- K2GeCl4 in Pnma, (101) surface: ML-r2SCAN+rVV10 IP 5.7 eV